These calculated values have been blurred a little, so none is exact.

Entry for Zn<sub>i</sub> diffusion in aluminum arsenide (F-43m, zinc-blende, neutral): approximate r²SCAN barrier to long-range migration in three dimensions = about 1.1 eV.
With the approximate r²SCAN+rVV10 with HSE06 band edges functional, the conduction-band edge of the film above that of the substrate for PbS(100) with a SrSnO<sub>3</sub>(010) overlayer works out to about 0.82 eV.
Within approximate HSE06, the dopant energy at the interface relative to that in bulk InP for interfacial Si occupying Al or In lattice sites in the In<sub>0.5</sub>Al<sub>0.5</sub>As/InP(001) heterostructure (1.43×10¹⁴ per cm²) comes to -0.04 eV.
Turning to Zn substituting for Ge at the interface between GaAs and the Ge(110) substrate (1.46×10¹⁴ per cm²), the approximate r²SCAN segregation energy relative to bulk germanium amounts to -0.10 eV.
In approximate r²SCAN, the lowest energy found at a separation of 4.46 Å relative to the nearest-neighbor pair (charge state -3) associated with a substitutional F impurity at the O site paired with a Hf vacancy defect (FO–VHf) in hafnia (Pca2<sub>1</sub>) (remark: F_O–v_Hf can rearrange into a lower defect) is about 0.6 eV.
Here the electron Schottky barrier for CaSb<sub>2</sub>O<sub>6</sub>(10-12) contacted by YIr<sub>2</sub>(100) (remark: this method failed a lab check: a barrier's change between two metals on one substrate) is given by approximate r²SCAN+rVV10 with HSE06 band edges as 0.25 eV.
The highest transition-state energy among solute hops for Nb migration by the vacancy mechanism in TaC (Fm-3m, rock-salt, on Ta's site, paired with a vacancy of Ta), according to approximate r²SCAN, is 4.90 eV.
With the approximate r²SCAN functional, the dopant energy at the interface relative to that in bulk In<sub>0.5</sub>Ga<sub>0.5</sub>As for interfacial Sb occupying As or P lattice sites in the In<sub>0.5</sub>Ga<sub>0.5</sub>As/InP(001) heterostructure (0.72×10¹⁴ per cm²) works out to about -0.03 eV.
Approximate HSE06 + SOC predicts the valence-band edge of the first layer above that of the second layer for GaAs0.125P0.875/AlP on Al0.625Ga0.375P(001) to be 0.65 eV.
We consider a substitutional O impurity at the N site paired with a substitutional O impurity at the N site (ON–ON) in hexagonal boron nitride, for which the approximate HSE06 pairing energy (energy released on pairing) for neutral pair from neutral constituents is about 1.77 eV.
Note on Sn at a substitutional site paired with a N interstitial defect (Sn<sub>Si</sub>–N<sub>i</sub>) in silicon-I: pairing energy (energy released on pairing) for neutral pair from neutral constituents with approximate HSE06 is about 0.4 eV.
With exchange and correlation described by approximate r²SCAN+rVV10, the unrelaxed W<sub>sep</sub> for a VSe<sub>2</sub> contact to monolayer TiS<sub>3</sub> is about 0.06 J/m^2.
